Properties predicted by machine learning for possibly hypothetical materials:

We ran ML-HSE06 on AlBS$_3$ [No. 167] and found that its predicted smallest direct band-gap energy E$_g$,dir is 3.11 eV.
When the barium yttrium silver telluride Ba$_2$YAg$_5$Te$_6$ [No. 12] is calculated with ML-HSE06, the predicted smallest direct band-gap energy E$_g$,dir is 1.55 eV.
When the calcium strontium telluride CaSrTe$_2$ [No. 123] is calculated with ML-HSE06, the predicted smallest direct band-gap energy E$_g$,dir is 2.48 eV.
We ran ML-HSE06 on the scandium potassium titanium sulfide Sc$_3$K$_3$TiS$_8$ [No. 166] and found that its predicted smallest direct band-gap energy E$_g$,dir is 1.93 eV.
When the cesium iridium chloride CsIrCl$_4$ [No. 12] is calculated with ML-r²SCAN+rVV10, the predicted smallest direct band-gap energy E$_g$,dir is 1.91 eV.
We ran ML-HSE06 on the rubidium magnesium aluminum phosphide Rb$_5$Mg$_{14}$Al$_2$P$_{13}$ [No. 194] and found that its predicted smallest direct band-gap energy E$_g$,dir is 2.09 eV.
We ran ML-r2SCAN on CuGa(NO)(CN)5 [I4mm] and found that its predicted smallest direct band-gap energy E$_g$,dir is 2.61 eV.
When ScPOF$_6$ [No. 205] is calculated with ML-HSE06, the predicted smallest direct band-gap energy E$_g$,dir is 7.75 eV.
We ran ML-r²SCAN+rVV10 on the beryllium zinc telluride BeZn$_3$Te$_4$ [No. 39] and found that its predicted smallest direct band-gap energy E$_g$,dir is 2.13 eV.
When K$_6$LiTlI$_4$Br$_4$ [No. 215] is calculated with ML-r²SCAN+rVV10, the predicted smallest direct band-gap energy E$_g$,dir is 4.00 eV.
When KSr3NpCu3Bi3S11 [P21/m] is calculated with ML-r²SCAN+rVV10, the predicted smallest direct band-gap energy E$_g$,dir is 0.74 eV.
We ran ML-r2SCAN on Na$_7$Cr$_4$Te$_3$Ir$_3$S$_{11}$ [No. 2] and found that its predicted smallest direct band-gap energy E$_g$,dir is 0.76 eV.